- Si(100) contacted by ZrZn2, with Te segregation: ML-r2SCAN γ_int 0.45 J/m^2